Surrogate-model predictions

At the estimated HSE06 level, one In atom in place of a host Ga atom as a nearest neighbour of one C atom in an interstitial position in zinc-blende GaAs (remark: shallow levels aren't counted) shows a thermodynamic charge transition level (0/-1) from the valence band of 1.1 eV.
According to ML-predicted HSE06, an extra, interstitial potassium atom beside a carbon atom occupying a germanium site in rutile GeO2 in P42/mnm has an energy lowering upon pairing, C_Ge(+1) + K_i(+1) → C_Ge–K_i(+2) of 0.5 eV.
At the ML-estimated HSE06 level, Na at an Al site beside a Fe atom occupying an Al site in α-Al2O3 (remark: shallow levels aren't counted) shows a (0/-1) level measured from the valence band maximum of 1.5 eV.
According to estimated HSE06, a vacancy on the O sublattice paired with the N_O substitutional defect at nearest-neighbour distance in monoclinic HfO2 (remark: shallow levels aren't counted) has a ε(+1/0) − E_V of 4.04 eV.
At the ML-HSE06 level, a complex of As on the Be site and F substituting for O in bromellite (BeO) (remark: shallow levels aren't counted) shows a thermodynamic +2/0 level above the valence band of 4.62 eV.
According to ML-estimated HSE06, Ni_Al + V_Al complex [-2] in wurtzite AlN has a hopping barrier for long-range diffusion of 2.51 eV.
According to ML-HSE06, Hf on Ga's site next to Hf on Ga's site in beta-Ga2O3 in C2/m has a neutral-state association energy of -0.32 eV.
According to surrogate HSE06, one P atom in place of a host C atom with an empty Si lattice site as its nearest neighbour in 4H-SiC in P63mc (remark: shallow levels aren't counted) has a transition level above valence band (-2/-3) of 2.78 eV.
At the ML-predicted HSE06 level, one Cr atom in an interstitial position as a nearest neighbour of Sb occupying one Si site in c-Si shows a binding energy (positive if they attract) (Sb_Si(+1) + Cr_i(0) → Sb_Si–Cr_i(+1)) of 0.08 eV.
At the estimated HSE06 level, one K atom in place of a host Si atom as a nearest neighbour of a single Ga atom replacing Si in alpha-quartz SiO2 in P3221 shows a binding energy for all-neutral constituents of 2.2 eV.
According to ML-r2SCAN, vacancy-mediated N_Te (V_Te partner), q = +1 in zinc-blende CdTe has an energy barrier for diffusion (excluding formation) of 1.49 eV.
According to estimated r2SCAN, interstitial P in charge state +1 in TiO2 in I41/amd (anatase) has a long-range migration barrier of 1.23 eV.
At the estimated HSE06 level, the first-neighbour pair formed by one Y atom in place of a host Zr atom and Zn occupying one Zr site in Hf0.5Zr0.5O2 in hafnia's polar orthorhombic form, with Hf and Zr in alternate (001) planes (remark: shallow levels aren't counted) shows a ε(-1/-3) − E_V of 1.5 eV.
According to ML-HSE06, the S-on-N substitution immediately neighbouring one Cu atom in an interstitial position in wurtzite GaN has a neutral-state association energy of 0.91 eV.
According to ML-predicted HSE06, a complex of a Be atom occupying a Ge site and a Na interstitial in diamond-cubic Ge in Fd-3m has a pair binding energy for a Fermi level at the conduction band's bottom of 0.64 eV.
According to estimated HSE06, a nearest-neighbor pair of a S_O substitution and a N atom occupying an O site in wurtzite ZnO has a binding energy (positive if they attract) (N_O(+3) + S_O(0) → N_O–S_O(+3)) of 0.7 eV.